Values estimated by a neural network

crystal; space group; system; functional; remark; result
ScB2 on diamond(001); -; -; ML-DFT (r2SCAN); -; interface energy 3.65 J/m²
Co₈MgSc₃; #160; -; ML-DFT (r2SCAN); -; predicted band gap 0.00 eV
C3H8N4O2Te; P21/c; -; ML-r2SCAN+rVV10; -; electron effective mass 3.4 m_e
(010)-oriented Zr₂Sr₃O₇ surface; #68; -; ML-DFT (r2SCAN); -; surface energy 0.84 J/m2
LaGa₂/GaAs(110) Schottky junction; -; -; ML-DFT (r2SCAN); -; interface energy 0.31 J/m²
WSnCu₆Se₈; #216; point defect F_Se; ML-hybrid DFT (HSE06); further charges may be stable; transition level above valence band (+1/0) 0.96 eV
Sb₂₆Ge₂₅Ga₄₉ glass; -; -; ML-r2SCAN with HSE06's shift; "a learned potential made the glass; this method failed a lab check"; predicted Tauc gap 0.47 eV
BeMgSi₂N₄; #7; -; ML-r2SCAN+rVV10; -; predicted band gap 5.42 eV
RbH₂AmAs₂O₈; #164; -; ML-DFT (r2SCAN); -; electron effective mass 9.5 m_e
NiGa on GaP(110); -; -; ML-DFT (r2SCAN); -; interface energy 1.00 J/m²
P42/mnm IrO2(100) on Pnma CaSc2O4(001); -; -; ML-r2SCAN+rVV10 with HSE06 band edges; this method failed a lab check; electron barrier 3.17 eV
Ni15S16; R-3m; (10-14) surface; ML-BEEF-vdW, on RPBE's structures; -; adsorption energy of H by BEEF-vdW -0.14 eV